Estimates, from a fitted model

# ML-estimated dielectric constant ε_∞; ML-estimated Debye temperature Θ_D [K]; ML-estimated band-gap energy [eV]; ML-estimated thermal conductivity k [W/m·K]; ML-estimated bulk modulus [gigapascals]
Na4SnGe3Bi4S16, 6.6 215 1.82 0.70 27.9
NaSbTeS2, 8.2 178 1.50 0.86 23.1
KNa2P, 6.0 316 1.37 1.68 25.6
Sr0.95Ni0.05SeO3, 3.19 325 3.78 1.59 54
CaLaAlO4, 3.90 556 5.71 3.59 147
V2NiS5, 17.5 347 0.11 2.78 68
CaZn2Ga2N4, 5.6 493 2.41 5.00 141
TlCl0.94F0.06, 4.67 130 3.37 0.435 21.8
Bi2PSe3, 17.4 161 0.57 0.65 38.7
Nd4Mg3In3As3S9, 7.4 282 1.84 1.54 59
YAgCl4, 3.30 178 4.77 0.67 30.7
Al2H16S2O17 (P-1, no. 2), 2.30 465 7.53 1.55 32.8
CaTi4Ni3O12, 5.6 658 2.25 2.90 206
Cd2HfSiN4, 5.6 400 2.52 5.3 162
MgSb2WSeS5, 10.1 230 1.33 1.14 37.7
ZnAsN2 (Fm-3m, no. 225), 5.4 508 2.76 14.8 146